According to an ML model of the study of adsorption in HSE06 (starting from r2SCAN's structures), the (11-23) facet of Mn1 O8 Se2 Sr1 (space group #148) has an adsorption energy of S by HSE06 of 0.95 eV. According to ML-RPBE, the (2-1-13) facet of Hf1 Na2 Te3 (space group #148) has an adsorption energy of C by RPBE of 4.42 eV. At the ML model of the study of adsorption in HSE06+D4 (starting from r2SCAN's structures) level, the (01-12) facet of Al2 Au1 Ni3 (space group #164) shows an adsorption energy of N by HSE06+D4 of -0.25 eV. According to ML-RPBE, the (010) facet of Rh3 S12 Sc3 Sm2 (space group #4) has an adsorption energy of H by RPBE of 0.04 eV. At the ML model of the study of adsorption in HSE06+D4 (starting from r2SCAN+rVV10's structures) level, the (310) surface of La2MnO4 (space group Fd-3m) shows an adsorption energy of O by HSE06+D4 of 0.47 eV. At the ML-RPBE level, the (010) facet of Ce1 Cu1 Fr1 S3 (space group #63) shows an adsorption energy of CH3 by RPBE of 1.39 eV. According to ML-RPBE, the (20-21) surface of Ag5Sb (space group P-62m) has an adsorption energy of H by RPBE of 0.27 eV. At the ML-r²SCAN level, the (101) facet of Ag1 Mn2 (space group #139) shows an adsorption energy of F by r2SCAN of -1.67 eV. At the ML model of the study of adsorption in HSE06+D4 (starting from r2SCAN's structures) level, the (210) facet of As1 Se1 Tl2 (space group #123) shows an adsorption energy of O by HSE06+D4 of 1.30 eV. At the ML-RPBE level, the (001) facet of Be2 Cu2 Pt1 (space group #139) shows an adsorption energy of O by RPBE of -0.28 eV. At the ML-RPBE level, the (210) facet of Fe4 Mn1 Mo1 (space group #216) shows an adsorption energy of OH by RPBE of -1.01 eV. At the ML-r²SCAN level, the (10-10) facet of In1 La4 O3 (space group #194) shows an adsorption energy of S by r2SCAN of -3.22 eV. At the ML-r²SCAN level, the (11-22) facet of Co1 Fe4 Th1 (space group #187) shows an adsorption energy of F by r2SCAN of -2.41 eV. At the ML-BEEF-vdW, on RPBE's structures level, the (100) facet of In8 La6 S9 Sb5 (space group #62) shows an adsorption energy of O by BEEF-vdW of -0.74 eV. According to ML-r²SCAN, the (100) facet of Ag7 Nb1 S6 (space group #7) has an adsorption energy of H by r2SCAN of 0.65 eV. According to an ML model of the study of adsorption in HSE06+D4 (starting from r2SCAN's structures), the (110) facet of Fe2 Re1 Ru1 (space group #225) has an adsorption energy of H by HSE06+D4 of -0.96 eV. According to ML-BEEF-vdW, on RPBE's structures, the (211) surface of La5Ge2Bi (space group I4/mcm) has an adsorption energy of N by BEEF-vdW of -2.64 eV. According to an ML model of the study of adsorption in HSE06+D4 (starting from r2SCAN+rVV10's structures), the (001) facet of Te3 Ti1 (space group #11) has an adsorption energy of S by HSE06+D4 of 0.66 eV. According to an ML model of the study of adsorption in HSE06+D4 (starting from r2SCAN's structures), the (112) surface of Pd12Cu3Ag (space group P4/mmm) has an adsorption energy of COOH by HSE06+D4 of -1.30 eV. At the ML-r²SCAN level, the (101) facet of Co1 Cu1 Rh1 S4 (space group #74) shows an adsorption energy of NH3 by r2SCAN of -1.24 eV. According to an ML model of the study of adsorption in HSE06 (starting from r2SCAN's structures), the (100) facet of Fe8 Ir4 Mn1 Zr5 (space group #216) has an adsorption energy of F by HSE06 of -2.20 eV. At the ML-r²SCAN level, the (01-13) facet of Al8 Cs1 Fe3 (space group #156) shows an adsorption energy of C by r2SCAN of 2.12 eV. According to an ML model of the study of adsorption in HSE06+D4 (starting from r2SCAN's structures), the (010) facet of In1 N3 Sc2 (space group #36) has an adsorption energy of H by HSE06+D4 of -0.99 eV. At the ML model of the study of adsorption in HSE06+D4 (starting from r2SCAN's structures) level, the (110) surface of FeGa6CrO12 (space group C2/c) shows an adsorption energy of H2O by HSE06+D4 of -1.23 eV. At the ML-r²SCAN level, the (210) facet of Ca1 O3 Ti1 (space group #33) shows an adsorption energy of F by r2SCAN of 0.34 eV. According to ML-r²SCAN, the (10-11) facet of C1 Hf2 Si1 (space group #194) has an adsorption energy of H by r2SCAN of -1.07 eV. According to ML-RPBE, the (31-2) facet of Ag8 Bi2 Cu1 (space group #12) has an adsorption energy of HCOO by RPBE of -0.60 eV. At the ML model of the study of adsorption in HSE06 (starting from r2SCAN's structures) level, the (103) facet of Ga1 La4 Pt3 (space group #25) shows an adsorption energy of O by HSE06 of -2.19 eV. At the ML-RPBE level, the (131) facet of Mn1 Pt5 (space group #65) shows an adsorption energy of O by RPBE of 1.07 eV. According to ML-RPBE, the (131) surface of CoRh5 (space group Cmmm) has an adsorption energy of H by RPBE of -0.43 eV. At the ML-RPBE level, the (301) surface of Zn4Au5 (space group I4/mmm) shows an adsorption energy of S by RPBE of -0.46 eV. According to ML-r²SCAN, the (041) facet of La1 Rh4 Si2 (space group #65) has an adsorption energy of H by r2SCAN of -0.70 eV.